# Output of a DFT surrogate for materials that may not exist (not calculations)

crystal, theory, remark, result
"tetragonal Hg₂GeSe₄ (001)/cubic BaSnO₃ (110) interface, coincidence cell 3", ML-r²SCAN+rVV10, this method failed a lab check, work of separation 0.56 J/m²
amorphous Ge40Si41Se19, ML-r²SCAN+rVV10, a learned potential made the glass, density 4.12 g/cm³